Machine-learning estimates for possibly hypothetical materials (not simulated directly).

ML-r²SCAN shifted to the HSE06 gap run on Na4Lu3BeGaO9 (P21/m) finished: direct optical absorption onset E_onset at 1 μm⁻¹ = 5.0 eV
ML-r²SCAN+U shifted to the HSE06 gap run on C2CeP5O15 (P4/mbm) finished: direct optical absorption onset E_onset at 1 μm⁻¹ = 7.0 eV
ML-r²SCAN shifted to the HSE06 gap run on FePo3RhPb3O12 (Pnma) finished: direct optical absorption onset E_onset at 1 μm⁻¹ = 2.2 eV
ML-r²SCAN+rVV10 shifted to the HSE06 gap run on AgInHfS4 (Imma) finished: direct optical absorption onset E_onset at 1 μm⁻¹ = 1.7 eV
ML-r²SCAN shifted to the HSE06 gap run on K2LiAgSb2F12 (I4/mmm) finished: direct optical absorption onset E_onset at 1 μm⁻¹ = 4.1 eV
ML-r²SCAN shifted to the HSE06 gap run on Sr2Li4Si3CO12 (R-3m) finished: direct optical absorption onset E_onset at 1 μm⁻¹ = 7.3 eV
ML-r²SCAN+rVV10 shifted to the HSE06 gap run on lithium tetrabromoaluminate (LiAlBr4) (P-42c) finished: direct optical absorption onset E_onset at 1 μm⁻¹ = 5.9 eV
ML-r²SCAN shifted to the HSE06 gap run on Rb3CdH5 (I4/mcm) finished: direct optical absorption onset E_onset at 1 μm⁻¹ = 4.3 eV
ML-r²SCAN shifted to the HSE06 gap run on BaAl2Ir2O7 (R32) finished: direct optical absorption onset E_onset at 1 μm⁻¹ = 3.8 eV
ML-r²SCAN+rVV10 shifted to the HSE06 gap run on Se2O6I2F2 (P212121) finished: direct optical absorption onset E_onset at 1 μm⁻¹ = 3.9 eV
ML-r²SCAN+U shifted to the HSE06 gap run on VSr3Si4O12 (P1) finished: direct optical absorption onset E_onset at 1 μm⁻¹ = 4.5 eV
ML-r²SCAN shifted to the HSE06 gap run on CsAlGeO4 (Imm2) finished: direct optical absorption onset E_onset at 1 μm⁻¹ = 6.6 eV
ML-r²SCAN+rVV10 shifted to the HSE06 gap run on C6H2Cl3I (P21/c) finished: direct optical absorption onset E_onset at 1 μm⁻¹ = 4.4 eV
ML-r²SCAN+rVV10 shifted to the HSE06 gap run on Cs3Ag2PuBr9 (P-3m1) finished: direct optical absorption onset E_onset at 1 μm⁻¹ = 0.8 eV
ML-r²SCAN+rVV10 shifted to the HSE06 gap run on Tl2Sc2PaSe6 (C2/m) finished: direct optical absorption onset E_onset at 1 μm⁻¹ = 1.8 eV
ML-r²SCAN+U shifted to the HSE06 gap run on BaTiWO6 (P-31c) finished: direct optical absorption onset E_onset at 1 μm⁻¹ = 4.7 eV